Q: What does ML-r2SCAN+U shifted to the HSE06 gap give for monoclinic Br5 Na2 Sc1 [No. 15]?
A: The α$_{direct}$ at λ = 589 nm is 0 per μm.

Q: What does ML-r2SCAN+rVV10 shifted to the HSE06 gap give for Rb2LaUSe4 [P2/m]?
A: The α$_{direct}$ at λ = 589 nm is 7 per μm.

Q: What does ML-r2SCAN shifted to the HSE06 gap give for Dy$_3$ScS$_6$ [P4$_2$/ncm]?
A: The α$_{direct}$ at λ = 589 nm is 0 per μm.

Q: What does ML-r2SCAN+rVV10 shifted to the HSE06 gap give for Be$_6$BPO$_4$N$_4$ [Pmn2$_1$]?
A: The α$_{direct}$ at λ = 589 nm is 0 per μm.

Task: estimate the ML-r2SCAN shifted to the HSE06 gap + spin-orbit coupling result for Sr$_4$GeTeBr$_2$ [P2/m].
Answer: α$_{direct}$ at λ = 589 nm 17 per μm

Task: estimate the ML-r2SCAN shifted to the HSE06 gap result for CsCdAlF6 [Imma].
Answer: α$_{direct}$ at λ = 589 nm 0 per μm

Task: estimate the ML-r2SCAN shifted to the HSE06 gap result for UCa$_2$Li$_2$S$_6$ [C2/m].
Answer: α$_{direct}$ at λ = 589 nm 0 per μm

Task: estimate the ML-r2SCAN+rVV10 shifted to the HSE06 gap result for Fr$_3$Sb$_2$Br$_6$Cl$_3$ [P$\bar{1}$].
Answer: α$_{direct}$ at λ = 589 nm 0 per μm

Q: What does ML-r2SCAN+rVV10 shifted to the HSE06 gap give for ordered TlBr$_{0.25}$Cl$_{0.75}$ [Pmmm]?
A: The α$_{direct}$ at λ = 589 nm is 0 per μm.

Q: What does ML-r2SCAN+rVV10 shifted to the HSE06 gap give for PSF3 [Cmcm]?
A: The α$_{direct}$ at λ = 589 nm is 0 per μm.

Q: What does ML-r2SCAN+rVV10 shifted to the HSE06 gap give for monoclinic O8 P2 Sr1 Ti1 [No. 15]?
A: The α$_{direct}$ at λ = 589 nm is 0 per μm.

Task: estimate the ML-r2SCAN+rVV10 shifted to the HSE06 gap result for GaMg$_2$AgSe$_4$ [I$\bar{4}$2m].
Answer: α$_{direct}$ at λ = 589 nm 0 per μm

Q: What does ML-r2SCAN+rVV10 shifted to the HSE06 gap give for Ag$_5$Rb$_4$K$_{15}$Se$_4$O$_8$ [C2/c]?
A: The α$_{direct}$ at λ = 589 nm is 0 per μm.

Task: estimate the ML-r2SCAN+rVV10 shifted to the HSE06 gap result for Sr3Sc2Mn3CdTe4S6 [R3].
Answer: α$_{direct}$ at λ = 589 nm 0 per μm

Task: estimate the ML-r2SCAN shifted to the HSE06 gap result for Pb$_7$NaCs$_5$ [C2/c].
Answer: α$_{direct}$ at λ = 589 nm 49 per μm

Q: What does ML-r2SCAN shifted to the HSE06 gap give for PuSr$_2$NaO$_6$ [Pbam]?
A: The α$_{direct}$ at λ = 589 nm is 0 per μm.

Q: What does ML-r2SCAN shifted to the HSE06 gap give for ordered TiPdSb$_{0.5}$As$_{0.5}$ [Pm]?
A: The α$_{direct}$ at λ = 589 nm is 52 per μm.

Q: What does ML-r2SCAN+U shifted to the HSE06 gap give for SrRa$_2$TeO$_6$ [Fm$\bar{3}$m]?
A: The α$_{direct}$ at λ = 589 nm is 0 per μm.

Q: What does ML-r2SCAN+rVV10 shifted to the HSE06 gap give for N$_4$Li$_{10}$HgS$_2$ [C2/c]?
A: The α$_{direct}$ at λ = 589 nm is 0 per μm.

Task: estimate the ML-r2SCAN+rVV10 shifted to the HSE06 gap result for ordered SrCl$_{1.5}$Br$_{0.5}$ [C2/m].
Answer: α$_{direct}$ at λ = 589 nm 0 per μm

Task: estimate the ML-r2SCAN+rVV10 shifted to the HSE06 gap result for RhBr$_3$ [C2/m].
Answer: α$_{direct}$ at λ = 589 nm 0 per μm

Q: What does ML-r2SCAN shifted to the HSE06 gap give for Ta3Ti6AlGa2O24 [P2/m]?
A: The α$_{direct}$ at λ = 589 nm is 0 per μm.

Task: estimate the ML-r2SCAN+U shifted to the HSE06 gap result for W$_3$Tb$_2$O$_{12}$ [C2/c].
Answer: α$_{direct}$ at λ = 589 nm 0 per μm

Q: What does ML-r2SCAN shifted to the HSE06 gap + spin-orbit coupling give for Cu$_2$Ce$_2$Li$_3$Sr$_3$As$_3$S$_{13}$ [P$\bar{1}$]?
A: The α$_{direct}$ at λ = 589 nm is 0 per μm.

Q: What does ML-r2SCAN+U shifted to the HSE06 gap give for CsTlTiO3 [Ima2]?
A: The α$_{direct}$ at λ = 589 nm is 0 per μm.

Q: What does ML-r2SCAN+rVV10 shifted to the HSE06 gap give for C$_{15}$H$_{10}$IFO$_2$Se [P$\bar{1}$]?
A: The α$_{direct}$ at λ = 589 nm is 0 per μm.

Task: estimate the ML-r2SCAN shifted to the HSE06 gap result for In$_5$ScS$_9$ [P6$_3$cm].
Answer: α$_{direct}$ at λ = 589 nm 0 per μm

Task: estimate the ML-r2SCAN+rVV10 shifted to the HSE06 gap result for TiAg$_2$Cs$_2$Se$_4$ [C222].
Answer: α$_{direct}$ at λ = 589 nm 0 per μm

Task: estimate the ML-r2SCAN+rVV10 shifted to the HSE06 gap result for orthorhombic Br2 Cs2 I2 Zn1 [No. 40].
Answer: α$_{direct}$ at λ = 589 nm 0 per μm

Q: What does ML-r2SCAN+rVV10 shifted to the HSE06 gap give for TlNa$_2$RbI$_4$ [P2/m]?
A: The α$_{direct}$ at λ = 589 nm is 0 per μm.

Q: What does ML-r2SCAN shifted to the HSE06 gap + spin-orbit coupling give for β-ZrNBr?
A: The α$_{direct}$ at λ = 589 nm is 0 per μm.

Task: estimate the ML-r2SCAN+rVV10 shifted to the HSE06 gap result for Si$_{17}$H$_{13}$NO$_3$ [P$\bar{1}$].
Answer: α$_{direct}$ at λ = 589 nm 0 per μm